Calculated results with some random noise added

{"compound": "baddeleyite-type HfO2", "system": "single F interstitial as a nearest neighbour of Lu on the Hf sublattice", "method": "approximate HSE06", "remark": "Lu_Hf–F_i(+1) can rearrange into a lower defect; the host may rearrange around Lu_Hf–F_i(+1); a lower state of Lu_Hf–F_i(+1) may be missing; Lu_Hf–F_i can rearrange into a lower defect; F_i(+1) can rearrange into a lower defect; F_i can rearrange into a lower defect", "binding energy of the pair in charge state +1 [eV]": 1.06}
{"compound": "monoclinic ZrO2", "space_group": "P21/c", "system": "Ca on Zr's site next to Nb on Zr's site", "method": "approximate HSE06", "defect-pair binding energy for Ca_Zr(-2) + Nb_Zr(-1) → Ca_Zr–Nb_Zr(-3) [eV]": -0.22}